Estimates, from a fitted model

For each compound: ML-estimated out-of-plane lattice constant [Å]; ML-estimated characteristic Debye temperature [K]
Nb0.55Ta0.45Se2 (R3m) is 20.05, 220
MnGe6Sr8O21 (R-3c) is 14.09, 390
PrCsTe2 (R-3m) is 27.93, 160
Mo0.22S2Ta0.78 (R3m) is 21.78, 270
Ag3FeC6N6 (P-31m) is 6.05, 200
Pd2BaS3 (P41212) is 7.96, 210
Mn5P0.08Si0.92B2 (I4/mcm) is 11.47, 600
Ti0.9Si0.1O2 (I4/mcm) is 8.40, 640